Learned estimates of DFT results for possibly hypothetical materials (not first-principles results)

We ran ML-HSE06 on GaCu₂ReS₂O₄ (R3̄m) and found that its electronic permittivity is 6.2.

When Ba2MgF6 (Cmce) is calculated with ML-r²SCAN, the electronic permittivity is 2.4.

When AlCd₂GaAs₂Se₂ (P3̄m1) is calculated with ML-r²SCAN, the electronic permittivity by r2SCAN is 8.

We ran ML-r²SCAN on the lutetium magnesium zirconium nitride Lu₃MgZrN₅ (Cm) and found that its electronic permittivity is 8.